{"formula": "MgAlB14", "sg": "Imma", "xc": "ML-DFT-r2SCAN", "solar absorptance of an opaque sample [%]": 69.8}
{"formula": "Co2Ru2B2C", "sg": "C2/m", "xc": "ML-DFT-r2SCAN", "solar absorptance of an opaque sample [%]": 41.1}
{"formula": "Al3CdIn10Bi10", "sg": "Imm2", "xc": "ML-r2SCAN+rVV10", "solar absorptance of an opaque sample [%]": 27.6}
{"formula": "Mg5Zn2CrIr4", "sg": "P21/c", "xc": "ML-DFT-r2SCAN", "solar absorptance of an opaque sample [%]": 42.6}